Learned estimates of DFT results for real and hypothetical materials (not simulated directly)

We ran ML-DFT-HSE06 on a H interstitial (H_i) in roterbärite (BiCuPdSe3) (remark: further charges may be stable) and found that its transition level ε(+/0) measured from the VBM is 0.92 eV. We ran ML-DFT-HSE06 on AgBiSe2 in P4_12_12 and found that its predicted band gap is 1.01 eV. When the β-In0.5Ga1.5O3/β-Al0.25Ga1.75O3 heterojunction on β-Ga2O3(001) is calculated with an ML model of a dielectric-dependent hybrid + SOC (remark: this method failed a lab check), the electron barrier from β-In0.5Ga1.5O3 into β-Al0.25Ga1.75O3 is 0.52 eV. We ran ML-DFT-HSE06 on Ga3Fe3SeO12 in F222 and found that its electronic contribution to the dielectric constant is 4.61.